# Estimates from a network trained on simulations for known or invented materials

the ZnF₂(110)–Os(0001) interface was studied in ML-r2SCAN+rVV10 with HSE06 band edges, where its n-type barrier height equals 1.96 eV.

the 4H-type SiC(101̄0)–Pd(111) interface was studied in ML-r2SCAN+rVV10 with HSE06 band edges, where its n-type barrier height equals 1.90 eV.

Within ML-r2SCAN+rVV10 with HSE06 band edges, the WO₃(010)–Au(111) interface is found to have an n-type barrier height of 0.19 eV.

Cu3Au(111) on PbF2(110) (fluorite structure) was studied in ML-r2SCAN+rVV10 with HSE06 band edges, where its n-type barrier height equals 2.53 eV.

the Sb₂O₃(100)–Sn(100) interface was studied in ML-r2SCAN+rVV10 with HSE06 band edges, where its n-type barrier height equals 1.25 eV.

Within ML-r2SCAN+rVV10 with HSE06 band edges, the Ta₂O₅(110)–Bi(0001) interface is found to have an n-type barrier height of 2.15 eV.

the LiYF₄(101)–Bi(0001) interface was studied in ML-r2SCAN+rVV10 with HSE06 band edges, where its n-type barrier height equals 4.20 eV.

Tl(0001) on Zr-ended CaZrO3(010) (orthorhombic perovskite structure) was studied in ML-r2SCAN+rVV10 with HSE06 band edges, where its n-type barrier height equals 1.99 eV.

Within ML-r2SCAN+rVV10 with HSE06 band edges, the LiYF₄(112)–Rh(001) interface is found to have an n-type barrier height of 4.52 eV.

Within ML-r2SCAN+rVV10 with HSE06 band edges, the K-ended KMgF₃(001)–Pd(001) interface is found to have an n-type barrier height of 5.69 eV.

Within ML-r2SCAN+rVV10 with HSE06 band edges, the BeO(101̄0)–Nb(110) interface is found to have an n-type barrier height of 4.82 eV.

Within ML-r2SCAN+rVV10 with HSE06 band edges, the LaOCl(001)–Zn(0001) interface is found to have an n-type barrier height of 1.71 eV.